Estimated by a model fitted to DFT

compound; space group; case; functional; result
wurtzite AlN; -; C_N-Mn_Al pair; surrogate HSE06; charge-conserving binding energy for C_N(+3) + Mn_Al(+2) → C_N–Mn_Al(+5) 0.26 eV
HfO2; Pca21; Sc-on-Hf substitution with Ba substituting for Hf as its nearest neighbour; surrogate HSE06; complex binding energy with E_F at mid-gap -0.17 eV
wurtzite GaN; -; nearest-neighbor pair of the Ga vacancy and substitutional Hf on the Ga sublattice; ML-estimated HSE06; binding energy of the neutral pair 2.82 eV
bixbyite In2O3; -; Ca_In-Ca_In pair; ML-HSE06; binding energy when E_F lies at the host's own trapped hole's level 0.96 eV